crystal  space group  system  method  remark  result
a-S₄₀Si₃₁Ge₂₃Se₆  -  -  an ML model of a learned potential  -  volumetric mass density 2.61 g/cm^3
CsCo(SeO₄)₂  C2/m  -  ML-r2SCAN  -  effective mass (holes) 5.1 mₑ
rhodium (Rh)  Fm-3m  Zn at infinite dilution  ML-r2SCAN  -  E_sol relative to the pure solute element -0.59 eV
amorphous Li₂O-doped SiO₂ (11.1 mol% Li₂O)  -  -  ML-r2SCAN+rVV10  a learned potential made the glass  volumetric mass density 2.26 g/cm^3
Y₄O₄Se₃  Amm2  -  ML-DD-r2SCANH with spin-orbit coupling  -  estimated energy gap 2.08 eV
CaIn3BF12  P23  -  ML-r2SCAN+U  without LO-TO splitting  ω_max(Γ) 1003 cm-1
TiNb10ZnB4  Pmmn  -  ML-r2SCAN  -  modulus of rigidity 91 GPa
La₁₆Co₄NiN  C2/m  -  ML-r2SCAN+rVV10  -  formation enthalpy -0.12 eV/atom